Estimates from a network trained on simulations for known or invented materials (not calculations).

With ML-r2SCAN meta-GGA, we obtain for barium gold antimonide (BaAu₂Sb₂) [I4/mmm, tetragonal] a plasma frequency of 4.53 eV.

With ML-r2SCAN meta-GGA, we obtain for uranium beryllium antimonide (U₅BeSb₃) [I4/m, tetragonal] (remark: without LO-TO splitting) a top optical phonon of 331 cm⁻¹.

With ML-DD-RSH-CAM, we obtain for a missing tellurium atom (v_Te) in RbInTeSe [I2₁2₁2₁, orthorhombic] (remark: further charges may be stable) a transition level above valence band (0/-1) of 2.45 eV.

Calculations on the Ca-La-Ni-Au compound Ca₂La₂Ni₃Au [Immm, orthorhombic] with ML-r2SCAN meta-GGA yield a predicted band gap of 0.00 eV.